According to ML-r2SCAN+SOC, ZnIn$_2$S$_2$Se$_2$ in P1 has a conduction-band spin-splitting coefficient α of 0.1208 eV Å.
According to ML-r2SCAN+SOC, CsInAs in C2/m has a conduction-band spin-splitting coefficient α of 0.0000 eV Å.
According to ML-r2SCAN+SOC, MgGa2N2 in P3m1 has a conduction-band spin-splitting coefficient α of 0.0531 eV Å.
According to ML-r2SCAN+SOC, Sn$_4$Hg$_6$Pb$_2$S$_9$I$_{12}$ in P2$_1$/c has a conduction-band spin-splitting coefficient α of 0.0000 eV Å.
At the ML-r2SCAN+SOC level, Cs$_4$NaSnO$_2$S in P-3m1 shows a conduction-band spin-splitting coefficient α of 0.0000 eV Å.
According to ML-r2SCAN+SOC, HgPb2I4 in Ia-3 has a conduction-band spin-splitting coefficient α of 0.0000 eV Å.
According to ML-r2SCAN+SOC, CsNaSn$_2$As$_2$ in I-4 has a conduction-band spin-splitting coefficient α of 0.4117 eV Å.
According to ML-r2SCAN+SOC, Ca$_7$TePt$_{14}$S$_{21}$ in R-3c has a conduction-band spin-splitting coefficient α of 0.0000 eV Å.